Task: estimate the ML-r²SCAN result for Cu₂NiBiPd₅ (space group P1̄, no. 2).
Answer: interband ε2 (0.5 eV) 90

Task: estimate the ML-r²SCAN result for Ti₂Cu₂GaFeAs₂ (space group P4̄m2, no. 115).
Answer: lowest plasma frequency 1.90 eV

Task: estimate the ML-r2SCAN, against HSE06's band edges result for an iron dopant on an antimony site (Fe_Sb) in BiSbO₃ (space group P2₁/c, no. 14).
Answer: defect's deepest level, from the nearer band edge 1.49 eV

Q: What does ML-HSE06 give for RbCd₄V₃O₁₂ (space group Cc, no. 9)?
A: The estimated band gap with spin-orbit coupling is 4.26 eV.

Q: What does ML-r2SCAN + SOC give for BaSrCrRuO6 (space group P21/c)?
A: The r2SCAN gap with the coupling is 0.80 eV.

Task: estimate the ML-r2SCAN+U result for LaFe₃Cr₄O₁₂ (space group Im3̄, no. 204).
Answer: vibrational free energy (200 K) 63.8 meV/atom

Task: estimate the ML-r2SCAN+rVV10 result for SrScLiSe3 (space group Cmcm) (at 300 K).
Answer: lattice thermal diffusivity 1.36 mm²/s

Task: estimate the ML-r²SCAN result for NiIr₂Sn₄ (space group Cmcm, no. 63).
Answer: cohesive energy 4.78 eV/atom

Q: What does ML-r²SCAN give for RuV₂Ir (space group Amm2, no. 38)?
A: The cohesive energy is 6.13 eV/atom.

Q: What does ML-r2SCAN+rVV10 and r2SCAN give for Ca₄As₂O (space group I4/mmm, no. 139)?
A: The hole Frohlich coupling is 1.76.

Task: estimate the ML-r²SCAN result for NaIn₆B₂RhO₁₄ (space group Pc, no. 7).
Answer: hole polaron binding 320 meV

Task: estimate the ML-r²SCAN result for Ba₂ScSbS₄O₂ (space group P1, no. 1).
Answer: r2SCAN gap without the coupling 1.77 eV

Task: estimate the ML-r²SCAN result for the neutral lead vacancy (V_Pb) in Pb₃Sr₄O₇ (space group P1̄, no. 2) (Pb-rich chemical potentials).
Answer: unrelaxed formation energy 5.7 eV

Task: estimate the ML-r²SCAN result for NpSbO₅ (space group C2/c, no. 15).
Answer: distance to the next valence band of its spin 0.171 eV

Q: What does ML-r²SCAN give for W₄ZrMg₅ (space group Cmmm, no. 65)?
A: The reflectance (dip in reflectance) is 52.4 %.

Task: estimate the ML-r²SCAN result for TaIr5In4 (space group P4/mmm).
Answer: interband ε2 (0.75 eV) 38.5